Estimates for ideal, clean interfaces

ML-estimated r²SCAN+rVV10 run on Mn2Au(110)/MgCu2(111) junction finished: work of separation = 2.9 J/m2
ML-estimated r²SCAN+rVV10 run on NbIr(110)/Ge(111) junction (remark: this method failed a lab check: work of separation) finished: work of separation = 3.2 J/m2
ML-estimated r²SCAN+rVV10 run on RbLuO2(10-14)/SnSe(100) [Pnma] junction finished: work of separation = 0.5 J/m2
ML-estimated r²SCAN+rVV10 run on In(101)/YB6(110) junction finished: work of separation = 1.6 J/m2
ML-estimated r²SCAN+rVV10 run on TaN(10-11) [P-6m2]/PdCoO2(0001) junction finished: work of separation = 5.9 J/m2
ML-estimated r²SCAN+rVV10 run on α-W(110)/β-MoTe2(001) junction finished: work of separation = 1.6 J/m2
ML-estimated r²SCAN+rVV10 run on Te2SO7(010)/Li3Sb(100) junction finished: work of separation = 1 J/m2
ML-estimated r²SCAN+rVV10 run on CuS2(100)/BaZrO3(100) junction (remark: this method failed a lab check: work of separation) finished: work of separation = 0.7 J/m2
ML-estimated r²SCAN+rVV10 run on Im-3m Fe(110) on I4/mcm TiSb2(112) finished: work of separation = 3.2 J/m2
ML-estimated r²SCAN+rVV10 run on NdS(100)/LuPd(110) junction finished: work of separation = 1.3 J/m2
ML-estimated r²SCAN+rVV10 run on Hf3Ge2(100)/Ti5Si3(10-10) junction finished: work of separation = 3.6 J/m2
ML-estimated r²SCAN+rVV10 run on Ag2SO4(011)/NaCl(100) junction finished: work of separation = 0.5 J/m2
ML-estimated r²SCAN+rVV10 run on Fe(110)/TaN-terminated tungsten carbide-structured TaN(10−11) stack (remark: this method has passed no lab check, and failed one on pairs that react) finished: work of separation = 4.2 J/m2
ML-estimated r²SCAN+rVV10 run on Im-3m Ta(110) on P63/mmc YSF(0001) (remark: this method failed a lab check: work of separation) finished: work of separation = 1.1 J/m2
ML-estimated r²SCAN+rVV10 run on I4/m Ga2Te5(100) on Cmcm AgCuS(100) finished: work of separation = 0.5 J/m2
ML-estimated r²SCAN+rVV10 run on Os(0001)/LaOBr(001) stack (remark: this method failed a lab check: a work of adhesion's change between two substrates) finished: work of separation = 0.6 J/m2
ML-estimated r²SCAN+rVV10 run on Co2Si(001)/Nb(110) junction finished: work of separation = 4.5 J/m2
ML-estimated r²SCAN+rVV10 run on MnPt(101)/TiH2(101) junction finished: work of separation = 2.7 J/m2
ML-estimated r²SCAN+rVV10 run on CoAl(110) on IrSi(011) (MnP structure) (remark: this method has passed no lab check, and failed one on pairs that react) finished: work of separation = 3.4 J/m2
ML-estimated r²SCAN+rVV10 run on AgTaF6(001)/BaAgSb(10-10) junction finished: work of separation = 1.3 J/m2
ML-estimated r²SCAN+rVV10 run on PbClF(001)/AgCoO2(0001) junction finished: work of separation = 0.6 J/m2
ML-estimated r²SCAN+rVV10 run on ZrH2(112)/PtTe2(0001) junction finished: work of separation = 1.3 J/m2
ML-estimated r²SCAN+rVV10 run on Tm(10-10)/ZrS(001) junction finished: work of separation = 1.9 J/m2
ML-estimated r²SCAN+rVV10 run on CoPt(001)/TiH2(101) junction finished: work of separation = 4.1 J/m2